Output of a DFT surrogate.

According to ML-r2SCAN, AgInSnS4 [Imma] has an electronic permittivity of 7.49. According to ML-r2SCAN+rVV10 with HSE06 band edges, a Fm-3m PbS(100)/Pnma YCuS2(100) stack, lattice match 2 has a valence offset (film less substrate) of 0.93 eV. At the ML-r2SCAN level, MnRh3Ga2 [P4/mmm] shows a shear modulus of 92 GPa. According to ML-r2SCAN with HSE06 band edges, Ba_Rb in Rb3RuH7 [Fmm2] (in the growth limit that most favours this defect) (remark: further charges may be stable) has a formation energy with Fermi level in mid gap of -0.19 eV. At the ML-r2SCAN level, CaPo2Te2Pb [Pcca] (remark: without LO-TO splitting) shows a top optical phonon of 176 cm-1. According to ML-r2SCAN+rVV10 with HSE06 band edges, a P4/mbm KAlF4(001)/R-3m CdCN2(01-12) stack has a valence offset (film less substrate) of -2.86 eV. According to ML-r2SCAN, a-Si-Al-O-N (cation ratio Si:Al = 52:48, N/(N+O) = 0.33) (remark: a learned potential made the glass) has a formation energy of -2.32 eV/atom. At the ML-r2SCAN+rVV10 level, monolayer SnSe on NbN(100) shows a unrelaxed work of separation of 1.52 J/m². At the ML-r2SCAN level, a-SiN (atomic ratio Si:N = 55:45, 2.558 g/cm3) (remark: a learned potential made the glass) shows a static dielectric constant of 10.6. At the ML-HSE06 level, Na2CO3 [P21/m] shows an electronic permittivity of 2.23. At the ML-r2SCAN level, SnTe15O32 [Cm] shows an electronic permittivity by r2SCAN of 4.79. At the ML-r2SCAN with HSE06's shift level, a-Zn–Sb–Se–S (8 at.% Zn, 24 at.% Sb, 57 at.% Se and 11 at.% S) (remark: a learned potential made the glass; this method failed a lab check) shows an estimated Tauc gap of 1.28 eV. According to ML-r2SCAN with HSE06 band edges, a TiB/4H-SiC(000-1) Schottky junction (remark: this method failed a lab check) has an electron barrier of 0.91 eV. At the ML-HSE06 level, the K4HfO4(101) surface [P-1] (from the bulk band edges) shows an ionization energy of 4.11 eV. According to ML-r2SCAN+rVV10, Y2Se2S [Pnma] has a shear modulus of 37.6 GPa. According to ML-HSE06, amorphous Sb51Ta49 oxynitride with 38% N (remark: a learned potential made the glass) has an estimated gap with tail states of 2.85 eV. According to ML-r2SCAN+rVV10 with HSE06 band edges, a Pnma GeSe(100)/P4/nmm PbClF(001) stack has a valence offset (film less substrate) of 3.10 eV. At the ML-r2SCAN+U level, GaWMoO6 [Pc] (remark: without LO-TO splitting) shows a top optical phonon of 835 cm-1. At the ML-r2SCAN level, Be3Ga3N5 [Pbca] shows a bulk modulus of 194 GPa. According to ML-HSE06, F on Se's site in CsCaPSe4 [P21/m] (remark: further charges may be stable) has a transition level above valence band (+1/0) of 1.18 eV. At the ML-HSE06 level, Pr_Sc in Sc2Si2O7 [Fd-3m] (remark: further charges may be stable; 4f levels left out) shows a transition level above valence band (+1/0) of 0.55 eV. At the ML-HSE06 + SOC level, the Cd0.8125Mg0.1875S0.75Se0.25–Ga0.5In0.5As heterointerface on GaAs(001) (remark: this method failed a lab check) shows a hole barrier from the first layer into the second of -1.44 eV. According to ML-r2SCAN, the HfSiO4/Re3Pb interface (remark: a learned potential made the glass; this method failed a lab check) has an effective work function of 4.55 eV. According to ML-r2SCAN, Sm2CuAs3O [Pnma] (remark: 4f levels left out) has an estimated band gap of 0.00 eV. At the ML-r2SCAN+rVV10 level, CuAu(101) on Al2SiO5(101) (andalusite structure) (remark: this method failed a lab check) shows a work of separation of 0.66 J/m². According to ML-r2SCAN, the (110) surface of Ba5Bi8Mn4O21 [I4/m] has a surface energy of 0.48 J/m2. According to ML-r2SCAN, thallium in copper at 750 K has a free energy of segregation to grain boundaries of -0.73 eV. At the ML-r2SCAN+rVV10 level, the Cd(0001)/La-terminated La2SiO5(010) interface (remark: this method failed a lab check) shows a work of separation of 0.59 J/m². According to ML-HSE06, N_S in ZnGaAsS [R3m] (remark: further charges may be stable) has a transition level above valence band (0/-1) of 0.02 eV. According to ML-r2SCAN+rVV10 with HSE06 band edges, a Fm-3m PbS(100)/P-4m2 InGaAs2(112) [zincblende (110)] stack has a valence offset (film less substrate) of -0.14 eV. At the ML-r2SCAN+rVV10 level, a-Ge–Te (18 at.% Ge and 82 at.% Te) (remark: a learned potential made the glass) shows a Young's modulus of 19.1 GPa. At the ML-r2SCAN level, NbV2Rh3 [P4/mmm] shows an energy of formation of -0.42 eV/atom.